Values estimated by a neural network for materials that may not exist (not calculations).

ML-RPBE run on BaW8Ir4 (space group C2/m), (10-1) surface finished: adsorption energy of N by RPBE = -1.47 eV
an ML model of the study of adsorption in HSE06 (starting from r²SCAN's structures) run on rhombohedral Al9DyNi3 (10-10) surface (space group No. 155) finished: adsorption energy of CH3 by HSE06 = 0.10 eV
an ML model of the study of adsorption in HSE06 (starting from r²SCAN's structures) run on monoclinic O4SbTa (10-1) surface (space group No. 15) finished: adsorption energy of H by HSE06 = 0.83 eV
an ML model of the study of adsorption in HSE06+D4 (starting from r²SCAN's structures) run on rhombohedral CCe2N (01-18) surface (space group No. 166) finished: adsorption energy of CO by HSE06+D4 = -2.19 eV
an ML model of the study of adsorption in HSE06+D4 (starting from r²SCAN's structures) run on monoclinic Bi2CaMg3 (100) surface (space group No. 12) finished: adsorption energy of CH3 by HSE06+D4 = 0.11 eV
an ML model of the study of adsorption in HSE06 (starting from r²SCAN's structures) run on monoclinic C3Hf8Se2 (100) surface (space group No. 12) finished: adsorption energy of N by HSE06 = -2.72 eV
ML-RPBE run on orthorhombic NbO5V (121) surface (space group No. 62) finished: adsorption energy of H by RPBE = -0.40 eV
ML-r²SCAN run on cubic InMg3Ni2 (111) surface (space group No. 227) finished: adsorption energy of NH3 by r2SCAN = -0.83 eV
ML-r²SCAN run on tetragonal N4NbTi4 (001) surface (space group No. 87) finished: adsorption energy of N by r2SCAN = -2.80 eV
ML-RPBE run on hexagonal C2PSTa4 (10-11) surface (space group No. 187) finished: adsorption energy of C by RPBE = 1.94 eV
an ML model of the study of adsorption in HSE06+D4 (starting from r²SCAN's structures) run on hexagonal AsInIr (11-21) surface (space group No. 189) finished: adsorption energy of OH by HSE06+D4 = -0.14 eV
an ML model of the study of adsorption in HSE06 (starting from r²SCAN's structures) run on rhombohedral Al16C21Ca3Nb7Ta (0001) surface (space group No. 160) finished: adsorption energy of OH by HSE06 = -1.89 eV